an ML model of a dielectric-dependent hybrid + SOC predicts that the junction between KTaO₃ and LaScₓIn₁₋ₓO₃ (x = 0.25) on SrTiO₃(001) (remark: this method failed a lab check) has a ΔEc (LaSc₀.₂₅In₀.₇₅O₃ relative to KTaO₃) of 2.1 eV. an ML model of a dielectric-dependent hybrid + SOC predicts that the junction between BaZrₓSn₁₋ₓO₃ (x = 0.5) and BaₓSr₁₋ₓZrO₃ (x = 0.5) on PbZr₀.₇₅Ti₀.₂₅O₃(001) (remark: this method failed a lab check) has a ΔEc (Ba₀.₅Sr₀.₅ZrO₃ relative to BaZr₀.₅Sn₀.₅O₃) of -1.1 eV.